Estimates, from a fitted model

Columns: ML-estimated Debye temperature θ_D [kelvin]; ML-estimated modulus of rigidity [gigapascals]
VFe0.42Mo0.63As: 381 80
In6Sb4Te6TlAg3: 168 16
Zr5Sn3N: 321 75
Cd7Se2S5: 205 17
EuAu1.6Si0.4: 161 27
LaCu0.4Te1.4Mg0.6: 205 25
TlCrP2S7: 216 13
SmAgCu4: 272 39